In place of calculations or measurements, all entries below give a machine-learned model's estimate of what the named method would yield. Some random noise has been added.

The estimated r2SCAN result for the relaxed work of separation (impurity left on the energetically preferred surface) of C-ended tungsten carbide-type WC(0001) coated with Zn(0001), with F impurities at 1.2e15 cm⁻² at the boundary (remark: not checked against measurements) is 1.9 J/m².
Here the pair dissociation energy (energy needed to split the neutral pair into isolated neutral defects) for an empty Si lattice site paired with Fe at a site normally held by Si at nearest-neighbour distance in zircon, ZrSiO4 is given by estimated HSE06 as about 1.75 eV.
In this work, the work of separation (relaxed separated slabs minus the joined interface, per unit area, with the impurity on its preferred side) for the W(110)/YF3(001) (β-YF3 structure) boundary decorated with Mn at 9.2 atoms per nm² (remark: this method failed a lab check: a work of adhesion's change between two substrates) at the estimated r2SCAN+rVV10 level is 1.01 J/m2.
For the nearest-neighbour configuration of Sb at a site normally held by As and the W_i defect in InGaAs2 (P-4m2), the estimated HSE06 neutral binding energy (referenced to the two isolated neutral defects, positive if pairing is favoured) is 0.4 eV.
Estimated HSE06 predicts the binding energy (drop in energy from two distant neutral defects to one neutral pair) for the Sb-on-Si substitution as a nearest neighbour of Ni on the Si sublattice in Si (Fd-3m) to be about 1.6 eV.
Estimated r2SCAN relaxed work of adhesion for an overlayer of CuPd(110) on PbF2(111) (fluorite structure) with 3/4 ML of S at the buried interface (remark: not checked against measurements): 0.0 J/m2.
